ML estimates for known or invented materials (not calculations):

* RuNaRbCl6 in No. 149: ML-r²SCAN+rVV10 shifted to the HSE06 gap optical birefringence (λ → ∞) 0.033
* In2FeF8 in No. 15: ML-r²SCAN+U shifted to the HSE06 gap optical birefringence (λ → ∞) 0.0258
* DyRbO2 in No. 166: ML-r²SCAN shifted to the HSE06 gap optical birefringence (λ → ∞) 0.060
* Al2CaBa2As4 in No. 12: ML-r²SCAN+rVV10 shifted to the HSE06 gap optical birefringence (λ → ∞) 0.148
* SnBrF in Pna21: ML-r²SCAN shifted to the HSE06 gap optical birefringence (λ → ∞) 0.104
* KRbSiS3 in No. 12: ML-r²SCAN+rVV10 shifted to the HSE06 gap optical birefringence (λ → ∞) 0.096
* C15H10Br2O in P-1: ML-r²SCAN+rVV10 shifted to the HSE06 gap optical birefringence (λ → ∞) 0.47
* KLaCuO3 in C2/m: ML-r²SCAN shifted to the HSE06 gap optical birefringence (λ → ∞) 0.54
* Fe4Co4AsP3O16 in Pmn21: ML-r²SCAN+U shifted to the HSE06 gap optical birefringence (λ → ∞) 0.0245
* Ru2In2K2SeO7 in No. 2: ML-r²SCAN+rVV10 shifted to the HSE06 gap optical birefringence (λ → ∞) 0.45
* BaLa2Sc2O7 in P42/mnm: ML-r²SCAN shifted to the HSE06 gap optical birefringence (λ → ∞) 0.0149
* La3Er2Np3Bi2Te12 in R-3m: ML-r²SCAN+rVV10 shifted to the HSE06 gap optical birefringence (λ → ∞) 0.127
* Ir2Tl4Li3NaO8 in No. 8: ML-r²SCAN shifted to the HSE06 gap optical birefringence (λ → ∞) 0.40
* AlAg2DyS4 in No. 121: ML-r²SCAN shifted to the HSE06 gap optical birefringence (λ → ∞) 0.079
* NpNaI6 in No. 12: ML-r²SCAN+rVV10 shifted to the HSE06 gap optical birefringence (λ → ∞) 0.203
* VLi3S4 in No. 162: ML-r²SCAN shifted to the HSE06 gap optical birefringence (λ → ∞) 0.105